Approximate values from a learned model (not first-principles results)

Lu6Zn2Ge4O19 (P41212) / ML-r2SCAN shifted to the HSE06 gap / refractive index perpendicular to the c axis at 589 nm 1.91
Co2OF3 (Cm) / ML-r2SCAN+U shifted to the HSE06 gap / ideal solar cell efficiency for a 0.5 μm thick absorber with direct absorption only 13.3 %
K2Tl2SnBr6 (C2/m, monoclinic) / ML-r2SCAN+rVV10 / predicted minimum direct band gap 2.78 eV
Y5Nb4Ge4 (I4/m, tetragonal) / ML-r²SCAN / density of states at the Fermi energy including spin-orbit interaction 0.540 per eV per atom
Ag2CuV4O12 (Pc, monoclinic) / ML-r²SCAN / atomic volume 13.2 Å^3/atom
MgZr2Mo (P4/mmm, tetragonal) / ML-r²SCAN / unscreened Drude plasma frequency ħω_p 4.13 eV
Mg6CuGa2 (P-62m) / ML-r²SCAN / ω_p,max 6.50 eV
TiAl5Ga2 (I4/mmm, tetragonal) / ML-r²SCAN / inverse volume compressibility 95 GPa
AuIn2S3Cl (P-1, triclinic), at a temperature of 300 K / ML-r²SCAN / 4ph percentage of the scattering rate of heat-carrying modes 19.7
MoBr2 (molybdenum dibromide) (C2/m, monoclinic), at a temperature of 300 K / ML-r2SCAN+U+rVV10 / κ_L 2.75 W/m·K
Y6Ir3P2S (C2/m, monoclinic) / ML-r²SCAN / ε″ (interband, 3 eV) 11.9
PdIr3 (I4/mmm, tetragonal) / ML-r²SCAN / spectral width of the hyperbolic regime 0.000 eV
Cs4OsO4 (I4/m, tetragonal) / ML-r²SCAN / effective mass of holes in the a–b plane 26.3 mₑ
KNaCdS2 (C2/c, monoclinic) / ML-r2SCAN+SOC / valence-band spin splitting 0.00 meV
Ca2LaAgTe4 (P2/m, monoclinic) / ML-HSE / optical index n 2.68
SrCaMn4La2 (P-4m2, tetragonal) / ML-r²SCAN / ε″ (interband, 2 eV) 14.5